Estimates for ideal, clean interfaces

compound  method  remark  interface separation energy [J/m²]
film of tetragonal Zr3Si (100) on cubic LaAlO3 (110)  surrogate r²SCAN+rVV10  this method failed a lab check: work of separation  2.3
film of orthorhombic Hf3AlN (010) on orthorhombic ScGe (111)  surrogate r²SCAN+rVV10  -  3
film of perovskite Ti3AlC (111) on hexagonal perovskite Ba5Nb4O15 (0001)  surrogate r²SCAN+rVV10  this method failed a lab check: work of separation  2.1
film of tetragonal Nb3Si2 (110) on cubic V3Sb (110)  surrogate r²SCAN+rVV10  -  5.7
film of monoclinic HfSe3 (001) on tetragonal Sr3Ti2O7 (001)  surrogate r²SCAN+rVV10  -  0.4
film of trigonal NiTe2 (0001) on monoclinic ZnWO4 (110)  surrogate r²SCAN+rVV10  this method failed a lab check: work of separation  0.4
F-43m BP(110) on R-3m TlBiTe2(0001)  surrogate r²SCAN+rVV10  -  0.6
Pm-3m TmTl(111) on R-3c Al2O3(01-12)  surrogate r²SCAN+rVV10  this method failed a lab check: work of separation  1.7